formula  symmetry  system  method  WF [eV]
Sc2FeAl4Si2  No. 139  (103) slab  ML-r²SCAN  3.96